# Estimates from a network trained on simulations

triclinic N₂₂H₃₂S₄ (P-1) / ML-r2SCAN+rVV10 shifted to the HSE06 gap / direct-transition absorption onset at α = 1 × 10⁴ cm⁻¹ 4.80 eV
BaSe (Pm-3m) / ML-r2SCAN shifted to the HSE06 gap+SOC / direct-transition absorption onset at α = 1 × 10⁴ cm⁻¹ 2.09 eV
RbKCdTe2 (I-4m2) / ML-r2SCAN+rVV10 shifted to the HSE06 gap / direct-transition absorption onset at α = 1 × 10⁴ cm⁻¹ 2.06 eV
Li2MnW2O8 (P-1) / ML-r2SCAN+U shifted to the HSE06 gap / direct-transition absorption onset at α = 1 × 10⁴ cm⁻¹ 3.64 eV
monoclinic B₁₈H₁₆S₂ (P2₁/c) / ML-r2SCAN+rVV10 shifted to the HSE06 gap / direct-transition absorption onset at α = 1 × 10⁴ cm⁻¹ 5.12 eV
monoclinic KTiVF₆ (C2/c) / ML-r2SCAN+U shifted to the HSE06 gap / direct-transition absorption onset at α = 1 × 10⁴ cm⁻¹ 2.92 eV
tetragonal CaMnF₄ (I4/mcm) / ML-r2SCAN+U shifted to the HSE06 gap / direct-transition absorption onset at α = 1 × 10⁴ cm⁻¹ 6.92 eV
cubic Y₃In₅O₁₂ (Ia-3d) / ML-r2SCAN shifted to the HSE06 gap+SOC / direct-transition absorption onset at α = 1 × 10⁴ cm⁻¹ 3.56 eV
trigonal Fr₃La(AsO₄)₂ (P-3m1) / ML-r2SCAN shifted to the HSE06 gap / direct-transition absorption onset at α = 1 × 10⁴ cm⁻¹ 6.07 eV
C10H9Br2Se3O5 (P-1) / ML-r2SCAN+rVV10 shifted to the HSE06 gap / direct-transition absorption onset at α = 1 × 10⁴ cm⁻¹ 1.32 eV
monoclinic KLiZnP₂O₇ (P2₁/c) / ML-r2SCAN shifted to the HSE06 gap / direct-transition absorption onset at α = 1 × 10⁴ cm⁻¹ 7.24 eV
monoclinic NaLi₂Sc₂AgF₁₀ (P2₁) / ML-r2SCAN shifted to the HSE06 gap / direct-transition absorption onset at α = 1 × 10⁴ cm⁻¹ 6.37 eV
pyrochlore Gd₂Pt₂O₇ / ML-r2SCAN shifted to the HSE06 gap+SOC / direct-transition absorption onset at α = 1 × 10⁴ cm⁻¹ 3.24 eV
trigonal NaAg₃Cr₂O₈ (P-3m1) / ML-r2SCAN shifted to the HSE06 gap / direct-transition absorption onset at α = 1 × 10⁴ cm⁻¹ 3.00 eV
monoclinic Sr₇Mg₂N₆ (C2/m) / ML-r2SCAN shifted to the HSE06 gap / direct-transition absorption onset at α = 1 × 10⁴ cm⁻¹ 1.83 eV
Si13H10N2O6S (P-1) / ML-r2SCAN+rVV10 shifted to the HSE06 gap / direct-transition absorption onset at α = 1 × 10⁴ cm⁻¹ 3.55 eV